According to ML-r²SCAN with HSE06's shift, amorphous silicon aluminum yttrium oxynitride (Si0.59Al0.23Y0.18O0.993N0.535) (remark: a learned potential made the glass; this method failed a lab check) has a predicted Tauc gap of 4.97 eV.